The following values are all machine-learning estimates of the named functional's results, rather than calculations or measurements. Some random noise has been added.

The total vacancy-dopant binding energy for a cluster of two Zn and two Ga substituted next to a vacancy in diamond-cubic Ge (Fd-3m) (remark: all defects neutral), according to ML-estimated hybrid DFT (HSE06), is about 3.04 eV.
Note on the Pd(001)/tetragonal zirconia-type ZrO2(101) junction incorporating 14.3 C atoms per square nanometre (remark: this method failed a lab check: a work of adhesion's change between two substrates): film-substrate work of separation (including relaxation, with the impurity remaining on the surface where it is more stable) with ML-estimated r2SCAN+rVV10 is 0.93 J m⁻².
We report the ML-estimated r2SCAN+rVV10 film-substrate work of separation (including relaxation, with the impurity remaining on the surface where it is more stable) for Pb(111) deposited over an amount of O equivalent to 3/4 ML on AlPO4(10-12) (remark: this method failed a lab check: a work of adhesion's change between two substrates) as about 0.67 J m⁻².
The ML-estimated r2SCAN+rVV10 result for the relaxed work of separation (cost per unit area of detaching the film, with the impurity on the more favourable face) of TiN(001)/VB(101) with 4.4 atoms of Mg per square nanometre between film and substrate (remark: this method has passed no lab check, and failed one on pairs that react) is 2.2 J m⁻².
Within the ML-estimated DFT (r2SCAN) approximation, the segregation energy (negative when the best interface site is more stable than a site inside the semiconductor) for a single Sn atom replacing Si sitting between the YGe film and the Si(111) surface (remark: an idealized interface) takes the value -0.3 eV.
Entry for the Cu(001)/α-cristobalite-type SiO2(101) interface with H at a dose of 6.1e14 cm^-2 (remark: not checked against measurements): ML-estimated DFT (r2SCAN) impurity-modified work of separation = 0.1 J m⁻².
For reference, the ML-estimated hybrid DFT (HSE06) interstitial detachment energy (cost of moving the added interstitial far from the cluster, all species neutral) for an extra C atom between lattice sites held at a complex of one vacancy and three Be on adjoining lattice sites in α-Ge is 4.13 eV.
ML-estimated hybrid DFT (HSE06) E_bind (isolated defects minus complex) for neutral pair from neutral constituents for a Sr substitutional neighboring a Cd substitutional (Sr_Ge–Cd_Ge) in diamond-cubic germanium: about 1.2 eV.
Within the ML-estimated DFT (r2SCAN) approximation, the interface segregation energy (referenced to the dopant inside the semiconductor, negative if the best interface site attracts it) for Ga on the Si sublattice at the plane of contact between a-Ta0.9Nb0.1O2.5 and Si(100) (remark: an idealized interface; a learned potential made the glass) takes the value 0.1 eV.
The ML-estimated hybrid DFT (HSE06) prediction for the binding energy (positive if they attract) (between neutral defects) of a B–C defect pair (Bᵢ–C_Zn) in ZnSe (zinc selenide) is about 4.1 eV.
Based on ML-estimated DFT (r2SCAN), the interfacial segregation energy (energy at the preferred interface site, taking the semiconductor interior as zero) for a single B interstitial at the Si(111) face beneath a layer of Yb (remark: an idealized interface) is estimated at -3.8 eV.
